formula, space group, method, imaginary dielectric function ε2 (interband only) at 1.25 eV
orthorhombic Ba₂Bi₂Pd, "Immm, #71", ML-r²SCAN, 12.7
tetragonal Cu₄MgY₅, "P4/mmm, #123", ML-r²SCAN, 15.6
cubic Ni₄TiY, "F4̄3m, #216", ML-r²SCAN, 52.1
monoclinic Ba₅Ca₂Cu₂Ga₄Sr₅, "Pc, #7", ML-r²SCAN, 24.2
Cu2Ir2P, Imm2, ML-r²SCAN, 25.3
hexagonal AuCuIrMg₃Y₃, "P6̄, #174", ML-r²SCAN, 25.4
monoclinic AuBa₂Pt₃Sn₄, "P2/m, #10", ML-r²SCAN, 27.4
orthorhombic Ag₂AsS₄Sn, "Pmn2₁, #31", ML-r2SCAN+rVV10, 5.68
cubic Mg₃Sn₂, "P4₁32, #213", ML-r²SCAN, 47.9
monoclinic OTeW, "C2/m, #12", ML-r2SCAN+rVV10, 9.8
orthorhombic FePd₃Sb₂, "Ibam, #72", ML-r²SCAN, 36.6
monoclinic Al₃Ca₂Cu₂, "C2/m, #12", ML-r²SCAN, 23.0
cubic HfInNiPd, "F4̄3m, #216", ML-r²SCAN, 17.9
Y3Al4Ge2, C2/m, ML-r²SCAN, 25.8
Hf2NiSn3, Pmm2, ML-r²SCAN, 31.0
rhombohedral As₆Ge₄Nb₅Sn₁₀Ta₅, "R3m, #160", ML-r²SCAN, 21.1
ZrSiNiAsRh, P-4m2, ML-r²SCAN, 27.7
tetragonal Au₃Ir₄PdY₂, "P4̄m2, #115", ML-r²SCAN, 36.8
CaAl5Si5Ni, R-3m, ML-r²SCAN, 11.3
tetragonal Fe₂GaIn₂RuZr₂, "P4̄m2, #115", ML-r²SCAN, 27.8
orthorhombic PtSc, "Pnma, #62", ML-r²SCAN, 25.5
hexagonal Ge₉N₂Se₃TcTi₁₆, "P6₃/mcm, #193", ML-r²SCAN, 28.6
La8Ir5Pd, I-4, ML-r²SCAN, 27.9
tetragonal Ag₅Cr₆Pd₂₄Sc₃Sn₂, "P4/nmm, #129", ML-r²SCAN, 33.3
Mn3Fe5SiGe9, I4/mcm, ML-r²SCAN, 28.9
tetragonal Cu₄GaGe₃Y₂, "P4̄m2, #115", ML-r²SCAN, 16.6
Y3Au4, Immm, ML-r²SCAN, 26.1
tetragonal AuLa₄, "I4/mmm, #139", ML-r²SCAN, 35.3
tetragonal C₃CeGe₃LaMg₂, "I4̄m2, #119", ML-r²SCAN, 14.2
hexagonal Nb₆Sb₄Zr, "P6̄m2, #187", ML-r²SCAN, 31.6
monoclinic Er₂Ga₃Pd₆Sm, "P2/m, #10", ML-r²SCAN, 23.2
tetragonal Cu₄PdRh₂, "I4/mmm, #139", ML-r²SCAN, 34.7